crystalline Zr₃PtC₄/amorphous Al₂O₃ gate stack / ML-r2SCAN (remark: a learned potential made the glass; this method failed a lab check) / effective work function 4.18 eV
IrRu on amorphous Al2O3 with 4.5 O/nm² between them / ML-r2SCAN (remark: a learned potential made the glass; this method failed a lab check) / effective work function 5.59 eV
crystalline AuRu on amorphous HfO2 / ML-r2SCAN (remark: a learned potential made the glass; this method failed a lab check) / effective work function 4.90 eV
Pb3Pt on amorphous HfSiO4 / ML-r2SCAN (remark: a learned potential made the glass; this method failed a lab check) / effective work function 4.24 eV
NRu/amorphous SiO₂ gate stack / ML-r2SCAN (remark: a learned potential made the glass; this method failed a lab check) / effective work function 4.18 eV
largely disordered NiCr/amorphous ZrO₂ gate stack / ML-r2SCAN (remark: a learned potential made the glass; this method failed a lab check) / effective work function 4.11 eV
Pb₃Ir/amorphous Al₂O₃ gate stack / ML-r2SCAN (remark: a learned potential made the glass; this method failed a lab check) / effective work function 4.06 eV
crystalline Ta₃Lu/amorphous HfO₂ gate stack, with 2 interfacial O atoms per nm² / ML-r2SCAN (remark: a learned potential made the glass; this method failed a lab check) / effective work function 3.63 eV